Output of a DFT surrogate for known or invented materials (not first-principles results):

* Cl₂F₄K₂Se [I4/mmm, tetragonal]: ML-r²SCAN electron mass (in the ab plane) 2.05 m_e
* lithium calcium aluminum arsenide LiCa₄AlAs₄ [P6₃/mmc, hexagonal]: ML-r2SCAN+rVV10 electron mass (in the ab plane) 0.54 m_e
* magnesium yttrium oxide MgY₂O₆ [P3̄1m, trigonal]: ML-r²SCAN electron mass (in the ab plane) 2.16 m_e
* OSiY [R3̄m, rhombohedral]: ML-r²SCAN electron mass (in the ab plane) 0.62 m_e
* AgBeO₄P [I4̄, tetragonal]: ML-r²SCAN electron mass (in the ab plane) 0.52 m_e
* CCsO [I4/mmm, tetragonal]: ML-r²SCAN electron mass (in the ab plane) 0.55 m_e
* rubidium vanadium chloride Rb₃VCl₇ [P4/mbm, tetragonal]: ML-r2SCAN+U+rVV10 electron mass (in the ab plane) 6.3 m_e
* potassium silver rhodium chloride K₂AgRhCl₆ [R3̄, rhombohedral]: ML-r2SCAN+rVV10 electron mass (in the ab plane) 0.71 m_e
* Ni3GeSn2(PO4)6 [R3]: ML-r2SCAN+U electron mass (in the ab plane) 0.74 m_e
* strontium tin phosphide SrSn₂P₂ [P4₂mc, tetragonal]: ML-r²SCAN electron mass (in the ab plane) 0.32 m_e
* francium magnesium fluoride Fr₂MgF₄ [I4/mmm, tetragonal]: ML-r²SCAN electron mass (in the ab plane) 0.40 m_e
* Ba₂HN [P3̄m1, trigonal]: ML-r2SCAN+rVV10 electron mass (in the ab plane) 0.69 m_e
* Cs2OsO2Br4 [I4/mmm]: ML-r2SCAN+rVV10 electron mass (in the ab plane) 2.79 m_e
* BLiO₂ [R3̄c, rhombohedral]: ML-r²SCAN electron mass (in the ab plane) 0.71 m_e
* C₂CsGdO₆ [R3̄, rhombohedral]: ML-r²SCAN electron mass (in the ab plane) 5.5 m_e
* barium molybdenum oxide BaMoO₄ [I4₁/a, tetragonal]: ML-r²SCAN electron mass (in the ab plane) 2.33 m_e
* K₂O₆Sb₂Zr [P3̄m1, trigonal]: ML-r²SCAN electron mass (in the ab plane) 0.60 m_e
* Ba2Sr6Sb4OF2 [I4/mmm]: ML-r2SCAN+rVV10 electron mass (in the ab plane) 0.201 m_e
* GaHRbSb [P3m1, trigonal]: ML-r²SCAN electron mass (in the ab plane) 0.056 m_e
* cesium vanadium chloride Cs₃VCl₇ [P4/mbm, tetragonal]: ML-r2SCAN+U+rVV10 electron mass (in the ab plane) 6.9 m_e
* ClO₁₅Rb₄V₅Zn [P4, tetragonal]: ML-r²SCAN electron mass (in the ab plane) 11.2 m_e
* magnesium manganese bromide MgMn₃Br₈ [R3̄m, rhombohedral]: ML-r2SCAN+U+rVV10 electron mass (in the ab plane) 1.26 m_e
* AlCsFSb [P4/nmm, tetragonal]: ML-r²SCAN electron mass (in the ab plane) 0.230 m_e
* K2Rb2SrCl6 [R-3]: ML-r²SCAN electron mass (in the ab plane) 0.47 m_e
* Nb3ICl7 [P3m1]: ML-r2SCAN+rVV10 electron mass (in the ab plane) 7.5 m_e
* strontium yttrium oxide SrY₁₂O₁₉ [P6₃/mmc, hexagonal]: ML-r2SCAN+U electron mass (in the ab plane) 0.66 m_e
* Ca₁₁Pu₂Sb₁₀ [P4₂/mnm, tetragonal]: ML-r²SCAN electron mass (in the ab plane) 11.4 m_e
* CsKLi₁₂Na₂O₁₆Si₄ [I4/m, tetragonal]: ML-r²SCAN electron mass (in the ab plane) 0.58 m_e
* Ca12HgO13 [I4/m]: ML-r²SCAN electron mass (in the ab plane) 0.60 m_e
* magnesium cadmium mercury telluride MgCdHg₂Te₄ [I4̄2m, tetragonal]: ML-r2SCAN+rVV10 electron mass (in the ab plane) 0.072 m_e
* lanthanum titanium ruthenium oxide LaTiRuO₆ [P3̄1c, trigonal]: ML-r²SCAN electron mass (in the ab plane) 7.0 m_e
* Zr₃Pd₄Bi₄ intermetallic [I4̄2m, tetragonal]: ML-r²SCAN electron mass (in the ab plane) 0.34 m_e